Surrogate-model predictions

hexagonal Co(0001) deposited on BaAgP(0001) | estimated r²SCAN+rVV10 (remark: this method failed a lab check: work of separation) | W_sep 0.86 J m-2
NiSb(10-10) deposited on Ag(111) | estimated r²SCAN+rVV10 | W_sep 1.38 J m-2
Ta(110) deposited on Rb3AuO(110) | estimated r²SCAN+rVV10 (remark: this method failed a lab check: work of separation) | W_sep 0.35 J m-2
Fe3Al(100) deposited on PdTe(10-10) | estimated r²SCAN+rVV10 | W_sep 2.59 J m-2
TiNiSn(110) deposited on LaYO3(100) | estimated r²SCAN+rVV10 | W_sep 2.24 J m-2
YGe3(010) deposited on HfMo2(111) | estimated r²SCAN+rVV10 | W_sep 4.55 J m-2
bcc W(110) deposited on TiGa3(101) | estimated r²SCAN+rVV10 | W_sep 3.94 J m-2
RbAlF4(100) deposited on Ag3PS4(010) | estimated r²SCAN+rVV10 | W_sep 0.32 J m-2
Pd7Se4(010) deposited on RbSmO2(10-14) | estimated r²SCAN+rVV10 (remark: this method failed a lab check: work of separation) | W_sep 1.01 J m-2
Al(111) on top of O-terminated delafossite-structured PtCoO2(0001) | estimated r²SCAN+rVV10 (remark: this method has passed no lab check, and failed one on pairs that react) | W_sep 4.56 J m-2
HfMo2(111) deposited on Pd13Te3(111) | estimated r²SCAN+rVV10 | W_sep 5 J m-2
Fm-3m BaO(100) on Pnma GdScO3(001) | estimated r²SCAN+rVV10 | W_sep 0.95 J m-2
Pt(001) on top of calcite-structured CaCO3(10−14) | estimated r²SCAN+rVV10 (remark: this method failed a lab check: a work of adhesion's change between two substrates) | W_sep 0.78 J m-2
Pt2Si(100) deposited on ThCl4(001) | estimated r²SCAN+rVV10 (remark: this method failed a lab check: work of separation) | W_sep 0.51 J m-2
Cu2GeTe3(010) deposited on CsPbCl3(100) | estimated r²SCAN+rVV10 (remark: this method failed a lab check: work of separation) | W_sep 0.37 J m-2
P63/mmc Ti2AlN(0001) on I4/mcm Fe2B(001) | estimated r²SCAN+rVV10 | W_sep 5.43 J m-2